Pt<sub>3</sub>Ti/amorphous HfSiO<sub>4</sub> interface
functional: ML-r2SCAN meta-GGA
remark: a learned potential made the glass
unrelaxed work of separation: 1.17 J/m²

MnFe<sub>2</sub>NiAl<sub>2</sub> [No. 38]
functional: ML-r2SCAN meta-GGA
energy of formation: -0.28 eV/atom

Ir(110)–single-layer h-BN interface
functional: ML-r2SCAN+rVV10 with HSE06 band edges
remark: this method failed a lab check
electron barrier: 2.42 eV

Pd<sub>7</sub>Se<sub>4</sub>(100)/Cs<sub>2</sub>S<sub>3</sub>(110) stack
functional: ML-r2SCAN+rVV10 with HSE06 band edges
remark: this method failed a lab check
electron barrier: 1.58 eV

junction between SrSnO<sub>3</sub> and BaSn<sub>0.25</sub>Ti<sub>0.75</sub>O<sub>3</sub> grown on BaSnO<sub>3</sub>(001)
functional: an ML model of a dielectric-dependent hybrid + SOC
remark: this method failed a lab check
electron barrier from the first layer into the second: -0.04 eV

Rh<sub>2</sub>NiBe<sub>3</sub> [No. 166], (10-17) facet
functional: ML-r2SCAN meta-GGA
work function: 4.69 eV

amorphous tin-selenium-sulfur (12 at.% Sn, 66 at.% Se and 22 at.% S)
functional: ML-r2SCAN+rVV10
remark: a learned potential made the glass
density: 3.96 g/cm³

Ba<sub>4</sub>Ga<sub>6</sub>Se<sub>12</sub>S [No. 217], for T = 300 K
functional: ML-r2SCAN meta-GGA
isotopically pure lattice thermal conductivity: 0.70 W/(m K)

Li<sub>3</sub>Ca<sub>2</sub>ThSc<sub>8</sub>Se<sub>14</sub> [No. 12]
functional: ML-HSE06 hybrid DFT
predicted band gap: 0.00 eV

AgIn<sub>3</sub>Se<sub>5</sub> [No. 20], for T = 300 K
functional: ML-r2SCAN+rVV10
isotopically pure lattice thermal conductivity: 1.02 W/(m K)

film of LaYO<sub>3</sub>(100) on Al<sub>2</sub>TiO<sub>5</sub>(010)
functional: ML-r2SCAN+rVV10 with HSE06 band edges
valence offset (film less substrate): 0.46 eV

Fe<sub>2</sub>MoO<sub>6</sub> [No. 194], (0001) facet
functional: ML-r2SCAN meta-GGA
ionization energy: 7.64 eV

C12H10MgO5S [C2/c]
functional: ML-HSE06 hybrid DFT
electronic permittivity: 2.88

a-Ti-Bi-O (cation ratio Ti:Bi = 63:37)
functional: ML-r2SCAN+rVV10
remark: a learned potential made the glass
formation energy: -2.68 eV/atom

calcium zirconium oxide [No. 62]
functional: ML-r2SCAN meta-GGA
mean electron mass: 0.82 m_e

K7CaW8O24 [Pm-3m]
functional: ML-r2SCAN meta-GGA
bulk modulus: 223 GPa